Estimated by a model fitted to DFT

bixbyite Sc2O3, N–Ta defect pair (N_O–Ta_Sc) | ML-HSE06 (remark: shallow levels aren't counted) | transition level above valence band (+6/+4) 0.91 eV
wurtzite GaN, diffusion of interstitial H, singly negative | ML-HSE06 | migration barrier 1.69 eV
wurtzite AlN (space group P63mc), Fe–O defect pair (Fe_i–O_i) | estimated HSE06 | binding energy (positive if they attract) (Fe_i(+1) + O_i(0) → Fe_i–O_i(+1)) 0.92 eV
diamond cubic Si (space group Fd-3m), Au on Si's site next to Sn on Si's site | ML-estimated HSE06 | binding energy (positive if they attract) (between neutral defects) 0.22 eV